Machine-learning estimates for known or invented materials (not calculations):

## Ca2Cu2Rh3B4 [Fmmm, No. 69]
ML-r2SCAN meta-GGA results
interband ε2 (1.25 eV): 21

## Mg2AgSn6 [Amm2, No. 38]
ML-r2SCAN meta-GGA results
interband ε2 (1.25 eV): 47

## LaGe [Cmcm]
ML-r2SCAN meta-GGA results
interband ε2 (1.25 eV): 18

## Ti2Cu2SnSiAs2 [P-4m2, No. 115]
ML-r2SCAN meta-GGA results
interband ε2 (1.25 eV): 27

## IrBe2 [P6_3/mmc, No. 194]
ML-r2SCAN meta-GGA results
interband ε2 (1.25 eV): 27

## BaSn2Bi3P3 [R-3m, No. 166]
ML-r2SCAN meta-GGA results
interband ε2 (1.25 eV): 22

## Y3GaGe8 [R3m, No. 160]
ML-r2SCAN meta-GGA results
interband ε2 (1.25 eV): 42

## LaYZnIn [F-43m, No. 216]
ML-r2SCAN meta-GGA results
interband ε2 (1.25 eV): 33

## YCo3Si2 [P6/mmm, No. 191]
ML-r2SCAN meta-GGA results
interband ε2 (1.25 eV): 25

## Ca2MgIr3Si4 [P-4m2, No. 115]
ML-r2SCAN meta-GGA results
interband ε2 (1.25 eV): 30

## SrAg3Ge [I4mm, No. 107]
ML-r2SCAN meta-GGA results
interband ε2 (1.25 eV): 20

## Zr6SbP2Te3 [C2/m, No. 12]
ML-r2SCAN+rVV10 results
interband ε2 (1.25 eV): 19

## NiPd3Te8 [C2/m, No. 12]
ML-r2SCAN+rVV10 results
interband ε2 (1.25 eV): 41

## Cr2Ir3B5 [Imm2, No. 44]
ML-r2SCAN meta-GGA results
interband ε2 (1.25 eV): 33

## La3GaC [Pm-3m]
ML-r2SCAN meta-GGA results
interband ε2 (1.25 eV): 23

## La2ZnNi3P4 [P-4m2]
ML-r2SCAN meta-GGA results
interband ε2 (1.25 eV): 20

## ZrTiSbAs [P63mc]
ML-r2SCAN+rVV10 results
interband ε2 (1.25 eV): 25

## Mg3In4Si16Ag21 [P-3m1, No. 164]
ML-r2SCAN meta-GGA results
interband ε2 (1.25 eV): 31

## La2IrCu3Sb4 [P-4m2]
ML-r2SCAN meta-GGA results
interband ε2 (1.25 eV): 23

## ZrPd2Zn [Fm-3m]
ML-r2SCAN meta-GGA results
interband ε2 (1.25 eV): 13

## HfPdZnIn [F-43m, No. 216]
ML-r2SCAN meta-GGA results
interband ε2 (1.25 eV): 23

## Sc6MnCu2 [P-62m, No. 189]
ML-r2SCAN meta-GGA results
interband ε2 (1.25 eV): 28

## Sr4Al16Cu3Pd [I4/mmm, No. 139]
ML-r2SCAN meta-GGA results
interband ε2 (1.25 eV): 28

## Al2In4AuN [Cm, No. 8]
ML-r2SCAN meta-GGA results
interband ε2 (1.25 eV): 42